Estimates for ideal, clean interfaces

{"compound": "Mn3Ga(001) grown on Na(100)", "method": "estimated r2SCAN+rVV10", "work of separation [J m-2]": 1.1}
{"compound": "Fm-3m PtIn2(111) on F-43m CdTe(111)A", "method": "estimated r2SCAN+rVV10", "remark": "this method failed a lab check: work of separation", "work of separation [J m-2]": 0.89}
{"compound": "Cu2CdGeTe4(110) grown on BaZrO3(110)", "method": "estimated r2SCAN+rVV10", "work of separation [J m-2]": 0.86}
{"compound": "V2O5(001) grown on LaYO3(001)", "method": "estimated r2SCAN+rVV10", "work of separation [J m-2]": 1.04}
{"compound": "Pm-3m VTc(110) on Fm-3m PbF2(110)", "method": "estimated r2SCAN+rVV10", "remark": "this method failed a lab check: work of separation", "work of separation [J m-2]": 1.28}
{"compound": "P63/mmc Ta3AlC2(0001) on I41/a CaZnF4(001)", "method": "estimated r2SCAN+rVV10", "remark": "this method failed a lab check: work of separation", "work of separation [J m-2]": 1.48}
{"compound": "Ta5Si3(110) grown on Au(110)", "method": "estimated r2SCAN+rVV10", "work of separation [J m-2]": 3.88}
{"compound": "MgB9N(0001) grown on Nb2O5(100)", "method": "estimated r2SCAN+rVV10", "work of separation [J m-2]": 1.76}